| Crystal | Method | Dipole-induced potential shift at the interface [eV] |
|---|---|---|
| R3m NiS (02-21) deposited on R-3c NdAlO₃ (10-14) | ML-r²SCAN+rVV10 | 0.77 |
| Imm2 SrSi₆N₈ (010) deposited on P-62m SrP (10-10) | ML-r²SCAN+rVV10 | 1.93 |